Estimates, from a fitted model

Columns: ML-estimated band gap [electronvolts]; ML-estimated highest phonon frequency [cm⁻¹]; ML-estimated total thermal conductivity [W/m·K]; ML-estimated formation enthalpy [eV/atom]
GeZn2 | 0.71, 188, 21.4, -0.04
AlCrGd2O6 | 3.9, 742, 3.74, -3.41
Gd3K3Sc4Se15Zn3 | 1.9, 277, 1.06, -1.72
KMn4O12P3 | 4.2, 1118, 2.45, -2.47
As2Cs2S6Sn | 2.1, 393, 0.77, -0.72
K2Hg3S4 (space group Ibam) | 2.5, 331, 0.65, -0.68
CeCsTe2 | 2.2, 143, 0.92, -1.66
Cd2Ga3Te14Tl3Zn6 | 1.4, 219, 0.78, -0.47
DyCr0.8Fe0.2O3 | 2.3, 710, 3.30, -3.11
In0.99Al0.01N | 0.9, 597, 61, -0.10
CdMn2P2 | 1.0, 333, 4.18, -0.41
InP0.9887N0.0113 | 1.3, 348, 31.2, -0.34
In5RbTe12Zn4 | 1.5, 205, 1.02, -0.53
Sr2MnSnO6 | 2.4, 737, 3.01, -2.56
Sr0.01Ba0.99TaNO2 | 1.9, 655, 4.19, -2.61
Na0.16Cs1.84O | 1.9, 322, 0.69, -1.24